These calculated values have been blurred a little, so none is exact

## zirconia (#14), diffusion of interstitial Sn, monoclinic, net charge +4
approximate DFT (r2SCAN) results
barrier to migration in the [1 0 1] direction: 2.43 eV

## zinc oxide (#186), diffusion of interstitial As, wurtzite, triply positive
approximate DFT (r2SCAN) results
remark: In r2SCAN a form with the displaced host atom further from the guest, or the host further rearranged, lies up to 0.4 eV below the lowest compact form
migration energy in the (0 0 1) plane: 0.3 eV

## 2H-molybdenum disulfide (#194), complex of a Cl atom occupying a S lattice site and a Ta atom occupying a Mo lattice site
approximate hybrid DFT (HSE06) results
E(-/0) - E_VBM: 1.21 eV

## wurtzite gallium nitride (#186), complex of an Al atom occupying a Ga lattice site and a vacant Ga site
approximate hybrid DFT (HSE06) results
E(3-/2-) - E_VBM: 1.84 eV